Estimates, from a fitted model

Typical value at room temperature, ML-estimated coefficient of thermal conductivity of AlO6Y3: 2.1 W m⁻¹ K⁻¹